Learned estimates of DFT results for real and hypothetical materials:

SrAg2SiSe4 in I222, orthorhombic, gallium in an interstitial position (Ga_i)
functional: an ML model of the study of a defect (r2SCAN+rVV10, against HSE06's band edges)
remark: further charges may be stable
energy of formation of the defect with the Fermi energy at the gap centre, in the growth limit that favours it: 2.51 eV

SrNb2O6 in Pbam, orthorhombic, strontium self-interstitial (Sr_i), at the defect's most favorable μ limit
functional: ML-r2SCAN with HSE06 band edges
remark: further charges may be stable
midgap formation energy: -0.12 eV

CaSiO3 in P21/c, monoclinic, nitrogen dopant on an oxygen site (NO), at the defect's most favorable μ limit
functional: ML-r2SCAN with HSE06 band edges
remark: further charges may be stable
midgap formation energy: 1.69 eV

La6TeO12 in R-3, rhombohedral, tellurium-on-lanthanum antisite defect (TeLa), at the defect's most favorable μ limit
functional: ML-r2SCAN with HSE06 band edges
remark: further charges may be stable
midgap formation energy: 0.71 eV

Cu2AlBS4 in I-4, tetragonal, promethium dopant on a copper site (PmCu), at the defect's most favorable μ limit
functional: ML-r2SCAN with HSE06 band edges
remark: further charges may be stable
midgap formation energy: 4.81 eV

CsAg5Te3 in P42/mnm, tetragonal, cadmium in an interstitial position (Cd_i), at the defect's most favorable μ limit
functional: ML-r2SCAN+rVV10 with HSE06 band edges
remark: further charges may be stable
midgap formation energy: 1.64 eV

BaRa2F6 in I4/mmm, F vacancy, in the growth that favours it most
functional: ML-r2SCAN with HSE06 band edges
remark: further charges may be stable
midgap formation energy: -2.04 eV

Mg3N2 in Ia-3, V on Mg's site, in the growth that favours it most
functional: ML-r2SCAN with HSE06 band edges
remark: further charges may be stable
midgap formation energy: 0.11 eV

InAlP2 in P-4m2, Se on P's site, in the growth that favours it most
functional: ML-r2SCAN with HSE06 band edges
remark: further charges may be stable
midgap formation energy: 0.26 eV

RhPSe in P213, cubic, bromine dopant on a selenium site (BrSe), at the defect's most favorable μ limit
functional: ML-r2SCAN with HSE06 band edges
remark: further charges may be stable
midgap formation energy: 1.75 eV

YAgSe2 in P212121, P on Se's site, in the growth that favours it most
functional: ML-r2SCAN with HSE06 band edges
remark: further charges may be stable
midgap formation energy: 1.20 eV

BaAu2SiS4 in P422, tetragonal, sulfur-site vacancy (VS), at the defect's most favorable μ limit
functional: ML-r2SCAN+rVV10 with HSE06 band edges
remark: further charges may be stable
midgap formation energy: 1.72 eV

Ca3W2O9 in C2/c, monoclinic, tungsten-on-calcium antisite defect (WCa), at the defect's most favorable μ limit
functional: ML-r2SCAN with HSE06 band edges
remark: further charges may be stable
midgap formation energy: -2.14 eV

CaSnO3 in Pnma, orthorhombic, nitrogen dopant on an oxygen site (NO), at the defect's most favorable μ limit
functional: ML-r2SCAN with HSE06 band edges
remark: further charges may be stable
midgap formation energy: 3.11 eV

Be2GeSiN4 in Pc, monoclinic, boron dopant on a germanium site (BGe)
functional: an ML model of the study of a defect (r2SCAN, against HSE06's band edges)
remark: further charges may be stable
energy of formation of the defect with the Fermi energy at the gap centre, in the growth limit that favours it: 0.96 eV

Sr4Sb6O19 in I23, cubic, chlorine dopant on an oxygen site (ClO), at the defect's most favorable μ limit
functional: ML-r2SCAN with HSE06 band edges
remark: further charges may be stable
midgap formation energy: -0.22 eV

BaCu6Ge2S8 in Pbcm, orthorhombic, cesium in an interstitial position (Cs_i), at the defect's most favorable μ limit
functional: ML-r2SCAN+rVV10 with HSE06 band edges
remark: further charges may be stable
midgap formation energy: 3.35 eV

Mg2Ti3O8 in P63mc, hexagonal, bromine dopant on an oxygen site (BrO), at the defect's most favorable μ limit
functional: ML-r2SCAN with HSE06 band edges
remark: further charges may be stable
midgap formation energy: -0.16 eV

MgSiP2 in I-42d, tetragonal, carbon dopant on a phosphorus site (CP)
functional: an ML model of the study of a defect (r2SCAN, against HSE06's band edges)
remark: further charges may be stable
energy of formation of the defect with the Fermi energy at the gap centre, in the growth limit that favours it: 2.26 eV

Al4SiC4 in P63mc, interstitial H
functional: an ML model of the study of a defect (r2SCAN, against HSE06's band edges, with one trapped carrier's self-interaction removed)
remark: further charges may be stable
energy of formation of the defect with the Fermi energy at the gap centre, in the growth limit that favours it: 1.18 eV

Mg3HgS4 in P-43m, cubic, magnesium-site vacancy (VMg), at the defect's most favorable μ limit
functional: ML-r2SCAN+rVV10 with HSE06 band edges
remark: further charges may be stable
midgap formation energy: 2.24 eV

CsRbS in F-43m, cubic, sulfur-on-rubidium antisite defect (SRb), at the defect's most favorable μ limit
functional: ML-r2SCAN+rVV10 with HSE06 band edges
remark: further charges may be stable
midgap formation energy: 1.34 eV

K3Zn3CdAu3S7 in P3m1, trigonal, chlorine in an interstitial position (Cl_i)
functional: an ML model of the study of a defect (r2SCAN, against HSE06's band edges)
remark: further charges may be stable
energy of formation of the defect with the Fermi energy at the gap centre, in the growth limit that favours it: 1.52 eV

Ca2HfO4 in Pbam, orthorhombic, cerium dopant on a hafnium site (CeHf)
functional: an ML model of the study of a defect (r2SCAN, against HSE06's band edges)
remark: further charges may be stable
energy of formation of the defect with the Fermi energy at the gap centre, in the growth limit that favours it: 0.63 eV

ScInF4 in C2/c, monoclinic, hydrogen in an interstitial position (H_i), at the defect's most favorable μ limit
functional: ML-r2SCAN with HSE06 band edges
remark: further charges may be stable
midgap formation energy: 1.73 eV

Al8Si3C9 in R-3, Si vacancy, in the growth that favours it most
functional: ML-r2SCAN with HSE06 band edges
remark: further charges may be stable
midgap formation energy: 4.73 eV

PtSiS in R3, S vacancy
functional: an ML model of the study of a defect (r2SCAN+rVV10, against HSE06's band edges)
remark: further charges may be stable
energy of formation of the defect with the Fermi energy at the gap centre, in the growth limit that favours it: 2.59 eV

CdIn2SiAs4 in I-42m, Mg on In's site, in the growth that favours it most
functional: ML-r2SCAN+rVV10 with HSE06 band edges
remark: further charges may be stable
midgap formation energy: 0.40 eV

willemite (Zn2SiO4), phosphorus dopant on a silicon site (PSi)
functional: an ML model of the study of a defect (r2SCAN, against HSE06's band edges, with one trapped carrier's self-interaction removed)
remark: further charges may be stable
energy of formation of the defect with the Fermi energy at the gap centre, in the growth limit that favours it: -0.92 eV

TiNBr in P4/nmm, tetragonal, selenium dopant on a bromine site (SeBr)
functional: an ML model of the study of a defect (r2SCAN, against HSE06's band edges)
remark: further charges may be stable
energy of formation of the defect with the Fermi energy at the gap centre, in the growth limit that favours it: 1.11 eV

Mg2HgZnS4 in I-42m, tetragonal, lanthanum dopant on a mercury site (LaHg), at the defect's most favorable μ limit
functional: ML-r2SCAN with HSE06 band edges
remark: further charges may be stable
midgap formation energy: 1.23 eV

BeZn2P2 in P1, Be on P's site, in the growth that favours it most
functional: ML-r2SCAN with HSE06 band edges
remark: further charges may be stable
midgap formation energy: 2.15 eV